# A fitted model's guesses for possibly hypothetical materials

With ML-r2SCAN, we obtain for CsCr3SiS7 (Cm) (at 300 K) a κ_lat without phonon-isotope scattering of 4 W/m-K. Calculations on LuSe2 (C2/m) (temperature: 300) with ML-r2SCAN yield a mean κ_lat at 300 K with no phonon–isotope scattering (r2SCAN phonon BTE) of 4 W/m-K. Calculations on ZrGeO3 (R-3) (at T = 300 K) with ML-r2SCAN+U yield a κ_lat without phonon-isotope scattering of 7 W/m-K. Calculations on PrZr2F11 (Ibam) (at T = 300 K) with ML-r2SCAN yield a κ_lat without phonon-isotope scattering of 1.2 W/m-K. Calculations on Rb2Zn3SiP4 (Ibam) (temperature: 300) with ML-r2SCAN yield a mean κ_lat at 300 K with no phonon–isotope scattering (r2SCAN phonon BTE) of 1.9 W/m-K. With ML-r2SCAN, we obtain for PrSmSeO2 (R3) (at T = 300 K) a κ_lat without phonon-isotope scattering of 6 W/m-K. Calculations on Cs4LiGeBi2SbO10 (P2_1/c) (at T = 300 K) with ML-r2SCAN yield a κ_lat without phonon-isotope scattering of 0.7 W/m-K. Calculations on Mn2Co3CuSn3S12 (Cc) with ML-r2SCAN+rVV10 yield a mean κ_lat at 300 K with no phonon–isotope scattering (r2SCAN phonon BTE) of 3 W/m-K. With ML-r2SCAN, we obtain for ordered In0.2Al0.8Sb (Imm2) (temperature: 300) a mean κ_lat at 300 K with no phonon–isotope scattering (r2SCAN phonon BTE) of 20 W/m-K. With ML-r2SCAN, we obtain for Mg3Ta2O8 (C2/c) (temperature: 300) a mean κ_lat at 300 K with no phonon–isotope scattering (r2SCAN phonon BTE) of 5 W/m-K. Calculations on AgPO3 (Cm) (at T = 300 K) with ML-r2SCAN yield a κ_lat without phonon-isotope scattering of 1.1 W/m-K. Calculations on ThZr2O6 (P-1) with ML-r2SCAN yield a mean κ_lat at 300 K with no phonon–isotope scattering (r2SCAN phonon BTE) of 6 W/m-K.